These calculated values have been blurred a little, so none is exact

Task: estimate the approximate HSE06 result for a single C atom replacing O directly beside the O vacancy in α-Al2O3 (remark: the host may rearrange around C_O–v_O(-2)).
Answer: E(-1/-2) − E_VBM 5.24 eV